Neural-network predictions for materials that may not exist (not simulated directly)

When the Hg0.1875Cd0.6875Mg0.125Se/Mg0.5625Zn0.4375Te heterojunction (substrate: CdTe(001)) is calculated with ML-HSE06 with spin–orbit coupling (remark: this method failed a lab check), the CBO (Zn0.4375Mg0.5625Te relative to Hg0.1875Cd0.6875Mg0.125Se) is 1.47 eV.
We ran ML-HSE06 with spin–orbit coupling on Hg0.375Zn0.0625Cd0.5625Se/GaSb on GaSb(001) (remark: this method failed a lab check) and found that its CBO (GaSb relative to Hg0.375Zn0.0625Cd0.5625Se) is 0.94 eV.
We ran ML-HSE06 with spin–orbit coupling on the AlP0.0625As0.9375/In0.0625Al0.875Ga0.0625P heterojunction (substrate: GaAs(001)) (remark: this method failed a lab check) and found that its CBO (In0.0625Al0.875Ga0.0625P relative to AlAs0.9375P0.0625) is -0.33 eV.
We ran ML-HSE06 with spin–orbit coupling on the Ge0.78125Si0.21875/Sn0.0625Si0.9375 heterojunction (substrate: Si0.9375Sn0.0625(001)) (remark: this method failed a lab check) and found that its CBO (Si0.9375Sn0.0625 relative to Si0.21875Ge0.78125) is -0.35 eV.
When the AlP0.75As0.25/In0.3125Al0.25Ga0.4375As0.1875P0.8125 heterojunction (substrate: GaAs(001)) is calculated with ML-HSE06 with spin–orbit coupling (remark: this method failed a lab check), the CBO (In0.3125Al0.25Ga0.4375As0.1875P0.8125 relative to AlAs0.25P0.75) is 0.50 eV.
We ran ML-HSE06 with spin–orbit coupling on the Ga0.25In0.75As/Al0.625Ga0.375As0.6875Sb0.3125 heterojunction (substrate: GaSb(001)) (remark: this method failed a lab check) and found that its CBO (Al0.625Ga0.375As0.6875Sb0.3125 relative to In0.75Ga0.25As) is 0.94 eV.
When the magnesium sulfide/In0.1875Al0.1875Ga0.625As heterojunction (substrate: GaAs(001)) is calculated with ML-HSE06 with spin–orbit coupling (remark: this method failed a lab check), the CBO (In0.1875Al0.1875Ga0.625As relative to MgS) is -0.50 eV.
We ran ML-HSE06 with spin–orbit coupling on ZnS0.1875Se0.4375Te0.375/InP0.8125Sb0.1875 on ZnSe(001) (remark: this method failed a lab check) and found that its CBO (InP0.8125Sb0.1875 relative to ZnS0.1875Se0.4375Te0.375) is -0.58 eV.
We ran ML-HSE06 with spin–orbit coupling on the cadmium telluride/Zn0.1875Cd0.8125Se0.25Te0.75 heterojunction (substrate: ZnTe(001)) (remark: this method failed a lab check) and found that its CBO (Zn0.1875Cd0.8125Se0.25Te0.75 relative to CdTe) is -0.21 eV.
We ran ML-HSE06 with spin–orbit coupling on the Ge0.84375Si0.15625/Al0.8125In0.1875As heterojunction (substrate: ZnS0.4375Se0.5625(001)) (remark: this method failed a lab check) and found that its CBO (In0.1875Al0.8125As relative to Si0.15625Ge0.84375) is -0.17 eV.
We ran ML-HSE06 with spin–orbit coupling on the InP0.8125As0.1875/In0.5625Al0.4375As0.4375Sb0.5625 heterojunction (substrate: GaSb(001)) (remark: this method failed a lab check) and found that its CBO (In0.5625Al0.4375As0.4375Sb0.5625 relative to InAs0.1875P0.8125) is 0.48 eV.
When the In0.1875Al0.8125As0.75P0.25/silicon heterojunction (substrate: Ge(110)) is calculated with ML-HSE06 with spin–orbit coupling (remark: this method failed a lab check), the CBO (Si relative to In0.1875Al0.8125As0.75P0.25) is -0.43 eV.
We ran ML-HSE06 with spin–orbit coupling on the In0.4375Ga0.5625As0.625P0.375/Al0.3125In0.6875P heterojunction (substrate: InP(001)) (remark: this method failed a lab check) and found that its CBO (In0.6875Al0.3125P relative to In0.4375Ga0.5625As0.625P0.375) is 0.53 eV.
When the GaP0.375As0.625/Si0.6875Ge0.28125Sn0.03125 heterojunction (substrate: Ge(110)) is calculated with ML-HSE06 with spin–orbit coupling (remark: this method failed a lab check), the CBO (Si0.6875Ge0.28125Sn0.03125 relative to GaAs0.625P0.375) is -0.35 eV.
When InAs0.1875P0.8125/AlP0.375Sb0.625 on InP(001) is calculated with ML-HSE06 with spin–orbit coupling (remark: this method failed a lab check), the CBO (AlP0.375Sb0.625 relative to InAs0.1875P0.8125) is 0.57 eV.
When the Ga0.25In0.75P/In0.1875Al0.125Ga0.6875As heterojunction (substrate: InP(110)) is calculated with ML-HSE06 with spin–orbit coupling (remark: this method failed a lab check), the CBO (In0.1875Al0.125Ga0.6875As relative to In0.75Ga0.25P) is -0.16 eV.
When the Ge0.125Si0.875/Ge0.25Si0.75 heterojunction (substrate: Si(001)) is calculated with ML-HSE06 with spin–orbit coupling (remark: this method failed a lab check), the CBO (Si0.75Ge0.25 relative to Si0.875Ge0.125) is 0.04 eV.
We ran ML-HSE06 with spin–orbit coupling on Si/Zn0.6875Cd0.3125S on Ge(001) (remark: this method failed a lab check) and found that its CBO (Zn0.6875Cd0.3125S relative to Si) is 0.39 eV.
When the In0.5625Ga0.4375As0.9375P0.0625/ZnTe0.75S0.25 heterojunction (substrate: Al0.0625Ga0.9375Sb(110)) is calculated with ML-HSE06 with spin–orbit coupling (remark: this method failed a lab check), the CBO (ZnS0.25Te0.75 relative to In0.5625Ga0.4375As0.9375P0.0625) is 1.05 eV.
When ZnSe/In0.125Al0.875P0.875Sb0.125 on AlAs(110) is calculated with ML-HSE06 with spin–orbit coupling (remark: this method failed a lab check), the CBO (In0.125Al0.875P0.875Sb0.125 relative to ZnSe) is 0.01 eV.
When MgS/GaSb on In0.375Al0.625As(001) is calculated with ML-HSE06 with spin–orbit coupling (remark: this method failed a lab check), the CBO (GaSb relative to MgS) is -0.27 eV.
We ran ML-HSE06 with spin–orbit coupling on the Cd0.4375Zn0.5625S/Cd0.625Zn0.375S heterojunction (substrate: ZnSe(001)) (remark: this method failed a lab check) and found that its CBO (Zn0.375Cd0.625S relative to Zn0.5625Cd0.4375S) is -0.21 eV.
When the GaP0.75As0.25/Al0.9375In0.0625As heterojunction (substrate: GaAs(001)) is calculated with ML-HSE06 with spin–orbit coupling (remark: this method failed a lab check), the CBO (In0.0625Al0.9375As relative to GaAs0.25P0.75) is -0.02 eV.
We ran ML-HSE06 with spin–orbit coupling on AlSb/In0.5625Ga0.4375As0.8125Sb0.1875 on GaP(110) (remark: this method failed a lab check) and found that its CBO (In0.5625Ga0.4375As0.8125Sb0.1875 relative to AlSb) is 0.04 eV.
When the Ge0.34375Si0.65625/Ge0.28125Si0.71875 heterojunction (substrate: Si0.5Ge0.5(001)) is calculated with ML-HSE06 with spin–orbit coupling (remark: this method failed a lab check), the CBO (Si0.71875Ge0.28125 relative to Si0.65625Ge0.34375) is -0.06 eV.
We ran ML-HSE06 with spin–orbit coupling on In0.1875Al0.5Ga0.3125P/GaAs0.625Sb0.375 on GaAs(001) (remark: this method failed a lab check) and found that its CBO (GaAs0.625Sb0.375 relative to In0.1875Al0.5Ga0.3125P) is 0.12 eV.
When Si/Ge0.9375Sn0.0625 on Ge(110) is calculated with ML-HSE06 with spin–orbit coupling (remark: this method failed a lab check), the CBO (Ge0.9375Sn0.0625 relative to Si) is 0.36 eV.
When the Ga0.5625In0.4375As/Ga0.75In0.25As heterojunction (substrate: AlAs0.9375Sb0.0625(001)) is calculated with ML-HSE06 with spin–orbit coupling (remark: this method failed a lab check), the CBO (In0.25Ga0.75As relative to In0.4375Ga0.5625As) is 0.08 eV.
We ran ML-HSE06 with spin–orbit coupling on the Ge0.125Si0.875/silicon heterojunction (substrate: Si0.75Ge0.25(110)) (remark: this method failed a lab check) and found that its CBO (Si relative to Si0.875Ge0.125) is -0.07 eV.
When the gallium arsenide/GaSb0.3125P0.6875 heterojunction (substrate: GaP(001)) is calculated with ML-HSE06 with spin–orbit coupling (remark: this method failed a lab check), the CBO (GaP0.6875Sb0.3125 relative to GaAs) is -0.12 eV.
We ran ML-HSE06 with spin–orbit coupling on the In0.25Al0.5Ga0.25N/Ga0.5625Al0.4375N heterojunction (substrate: AlN(0001)) (remark: this method failed a lab check) and found that its CBO (Al0.4375Ga0.5625N relative to In0.25Al0.5Ga0.25N) is 0.79 eV.
When the AlSb0.25P0.75/ZnS0.3125Se0.5Te0.1875 heterojunction (substrate: GaAs(001)) is calculated with ML-HSE06 with spin–orbit coupling (remark: this method failed a lab check), the CBO (ZnS0.3125Se0.5Te0.1875 relative to AlP0.75Sb0.25) is 0.13 eV.